Surrogate-model predictions

estimated r2SCAN+rVV10 run on P4/mmm MnPt(001) on top of Fm-3m Co(110) finished: W_sep = 4.45 J m⁻²
estimated r2SCAN+rVV10 run on I4/mmm Ba2ZrO4(001) on top of F-43m AlAs(110) finished: W_sep = 0.66 J m⁻²
estimated r2SCAN+rVV10 run on C2/m HgCdO2(100) on top of Fm-3m Cs2GeF6(111) finished: W_sep = 0.26 J m⁻²
estimated r2SCAN+rVV10 run on Fm-3m PaN(111) on top of P-3m1 Ti2O(01-11) finished: W_sep = 2.8 J m⁻²